Learned estimates of DFT results for materials that may not exist (not simulated directly):

ML-r2SCAN+rVV10 run on Pb6Se5 (C2/m) finished: bulk modulus = 41 GPa
ML-r²SCAN run on Zn3ScMg6Sr2 (R-3m) finished: bulk modulus = 38 GPa
ML-r²SCAN run on RuBi2Ra3O9 (P-1) finished: bulk modulus = 108 GPa
ML-r2SCAN+rVV10 run on ordered Sr0.25Ca0.75S (P-1) finished: bulk modulus = 58 GPa
ML-r²SCAN run on W2ZrC6 (P6/mmm) finished: bulk modulus = 301 GPa
ML-r2SCAN+rVV10 run on SnHgTl2Te4 (I-42m) finished: bulk modulus = 26 GPa
ML-r²SCAN run on Ga2EuSi2 (I4/mmm) finished: bulk modulus = 69 GPa
ML-r²SCAN run on TiV6Cr (P4/mmm) finished: bulk modulus = 128 GPa
ML-r²SCAN run on Sr7Sn3N2 (Cmmm) finished: bulk modulus = 41 GPa
ML-r²SCAN run on ZnMg8YbSb3 (P4/nmm) finished: bulk modulus = 45 GPa
ML-r²SCAN run on InYS3 (Pnma) finished: bulk modulus = 74 GPa
ML-r2SCAN+rVV10 run on C8H10RbNO6S (P-1) finished: bulk modulus = 15 GPa
ML-r²SCAN run on Sc2GaGe2 (Immm) finished: bulk modulus = 89 GPa
ML-r2SCAN+rVV10 run on C28H24FeN18 (P-1) finished: bulk modulus = 14 GPa
ML-r²SCAN run on Y2In6PtO8 (I-4) finished: bulk modulus = 117 GPa
ML-r²SCAN run on Au8Y (I4/mmm) finished: bulk modulus = 133 GPa